Surrogate-model predictions

ML-estimated r2SCAN+rVV10 run on Heusler Co2MnSn(111)/orthorhombic GeSe(001) interface (remark: this method failed a lab check: work of separation) finished: work of separation = 2.38 J m-2
ML-estimated r2SCAN+rVV10 run on bcc W(110)/cubic NaBr(100) interface (remark: this method failed a lab check: work of separation) finished: work of separation = 0.38 J m-2
ML-estimated r2SCAN+rVV10 run on rhombohedral Ni3S2(10-11)/rock-salt GdSb(100) interface finished: work of separation = 1.59 J m-2
ML-estimated r2SCAN+rVV10 run on hexagonal Nb5N6(10-10)/C49 ZrSi2(001) interface finished: work of separation = 2.79 J m-2